Estimated by a model fitted to DFT

tetragonal Mo5Si3(100)/cubic BaTe(100) interface; ML-r2SCAN+rVV10 (remark: this method failed a lab check: work of separation); interfacial work of separation 1.49 J/m2
Li(110)/zinc blende-structured BN(110); ML-r2SCAN+rVV10 (remark: this method failed its lab check); interfacial work of separation 1.46 J/m2
Pm-3m CoAl(111) on C2/m Nb2Se(001); ML-r2SCAN+rVV10; interfacial work of separation 2.5 J/m2
SiO2(001) (P41212)/tetragonal MnF2(100) interface; ML-r2SCAN+rVV10; interfacial work of separation 1.61 J/m2
cubic Ge(110)/trigonal Se(10-10) interface; ML-r2SCAN+rVV10; interfacial work of separation 0.68 J/m2
P-62m Pd2Ge(10-10) on Im-3m Li(100); ML-r2SCAN+rVV10; interfacial work of separation 2.3 J/m2
cubic ScPt(110)/cubic HfW2(110) interface; ML-r2SCAN+rVV10; interfacial work of separation 3.61 J/m2
tetragonal CoPt(100)/fcc Pt(110) interface; ML-r2SCAN+rVV10; interfacial work of separation 4.53 J/m2
kesterite Cu2ZnGeTe4(001)/rock-salt MgO(100) interface; ML-r2SCAN+rVV10; interfacial work of separation 0.61 J/m2
cubic Dy2O3(110)/cubic Y2O3(110) interface; ML-r2SCAN+rVV10; interfacial work of separation 2.81 J/m2
P4/nmm AgLaOS(001) on F-43m CuI(100); ML-r2SCAN+rVV10; interfacial work of separation 1.23 J/m2
Ibam Ti6Ge5(011) on I4/mmm Pr2O2Te(103); ML-r2SCAN+rVV10 (remark: this method failed a lab check: work of separation); interfacial work of separation 1.42 J/m2
Nb(110)/PtSi(210); ML-r2SCAN+rVV10 (remark: this method has passed no lab check, and failed one on pairs that react); interfacial work of separation 3.56 J/m2
P6/mmm ThNi2(10-11) on P42/nmc ZrO2(001); ML-r2SCAN+rVV10 (remark: this method failed a lab check: work of separation); interfacial work of separation 1.75 J/m2
Be(0001)/AlF3(10−10); ML-r2SCAN+rVV10 (remark: this method failed a lab check: a work of adhesion's change between two substrates); interfacial work of separation 0.47 J/m2
CuAu(101)/MoN(0001); ML-r2SCAN+rVV10 (remark: this method has passed no lab check, and failed one on pairs that react); interfacial work of separation 2.14 J/m2